Estimated by a model fitted to DFT

LaS(100) [Fm3̄m]/Mo₂B(101) [I4/mcm]; ML-predicted r²SCAN+rVV10; interfacial work of separation 2.1 J m⁻²
R-3m Sb(0001) on Fm-3m CaF2(110); ML-predicted r²SCAN+rVV10 (remark: this method failed a lab check: work of separation); interfacial work of separation 0.3 J m⁻²
TmTl(110) [Pm3̄m]/GaN(110) [F4̄3m]; ML-predicted r²SCAN+rVV10 (remark: this method failed a lab check: work of separation); interfacial work of separation 2.2 J m⁻²
SrPd₂(100) [Fd3̄m]/ZnGeP₂(100) [I4̄2d]; ML-predicted r²SCAN+rVV10 (remark: this method failed a lab check: work of separation); interfacial work of separation 2.7 J m⁻²
Pd₇Se₄(010) [P2₁2₁2]/CdUO₄(010) [Cmmm]; ML-predicted r²SCAN+rVV10 (remark: this method failed a lab check: work of separation); interfacial work of separation 0.9 J m⁻²
TiRu(110) [Pm3̄m]/CaF₂(110) [Fm3̄m]; ML-predicted r²SCAN+rVV10 (remark: this method failed a lab check: work of separation); interfacial work of separation 0.9 J m⁻²
K₂Se(111) [Fm3̄m]/PtS₂(0001) [P3̄m1]; ML-predicted r²SCAN+rVV10; interfacial work of separation 0.3 J m⁻²
Ac(111) [Fm3̄m]/TiN(100) [Fm3̄m]; ML-predicted r²SCAN+rVV10; interfacial work of separation 1.6 J m⁻²
Cr₃Si(100) [Pm3̄n]/PtGe₂(101) [Pnnm]; ML-predicted r²SCAN+rVV10; interfacial work of separation 3.7 J m⁻²
LaGa₂(101̄2) [P6/mmm]/CdSnAs₂(110) [I4̄2d]; ML-predicted r²SCAN+rVV10 (remark: this method failed a lab check: work of separation); interfacial work of separation 1.9 J m⁻²
Ti₂InN(0001) [P6₃/mmc]/VIr₃(110) [Pm3̄m]; ML-predicted r²SCAN+rVV10; interfacial work of separation 6.3 J m⁻²
RuO₂(101) [P4₂/mnm]/HfC(100) [Fm3̄m]; ML-predicted r²SCAN+rVV10; interfacial work of separation 2 J m⁻²
Pt(111) [Fm3̄m]/Bi(011̄2) [R3̄m]; ML-predicted r²SCAN+rVV10; interfacial work of separation 2.4 J m⁻²
MgPd(111) [Pm3̄m]/TaN(100) [Fm3̄m]; ML-predicted r²SCAN+rVV10; interfacial work of separation 2 J m⁻²
TiSe(101̄0) [P6₃/mmc]/TiO₂(100) [P4₂/mnm]; ML-predicted r²SCAN+rVV10 (remark: this method failed a lab check: work of separation); interfacial work of separation 0.9 J m⁻²
Zr₂Se(100) [Pnnm]/LaAlO₃(110) [Pm3̄m]; ML-predicted r²SCAN+rVV10 (remark: this method failed a lab check: work of separation); interfacial work of separation 1.2 J m⁻²
P21/c MoO2(100) on Pnma InSbS3(001); ML-predicted r²SCAN+rVV10 (remark: this method failed a lab check: work of separation); interfacial work of separation 0.7 J m⁻²
Cu₃Au(111) [Pm3̄m]/BaMg₂P₂(0001) [P3̄m1]; ML-predicted r²SCAN+rVV10 (remark: this method failed a lab check: work of separation); interfacial work of separation 1.5 J m⁻²
SrHg(100) [Pm3̄m]/Ir₂Si(001) [Pnma]; ML-predicted r²SCAN+rVV10; interfacial work of separation 2.8 J m⁻²
MoSi₂(001) [I4/mmm]/HgPo(110) [Fm3̄m]; ML-predicted r²SCAN+rVV10; interfacial work of separation 1.5 J m⁻²
Sb(0001) [R3̄m]/BiOF(001) [P4/nmm]; ML-predicted r²SCAN+rVV10 (remark: this method failed a lab check: work of separation); interfacial work of separation 0.3 J m⁻²
AuZn(110) [Pm3̄m]/NbAu₂(101̄1) [P6/mmm]; ML-predicted r²SCAN+rVV10; interfacial work of separation 3 J m⁻²
Pd(001)/Ta-terminated Ta₂N(0001) (ε-Fe2N type); ML-predicted r²SCAN+rVV10 (remark: this method has passed no lab check, and failed one on pairs that react); interfacial work of separation 6 J m⁻²
NbSe₂(0001) [P6₃/mmc]/CaCl₂(010) [Pnnm]; ML-predicted r²SCAN+rVV10 (remark: this method failed a lab check: work of separation); interfacial work of separation 0.2 J m⁻²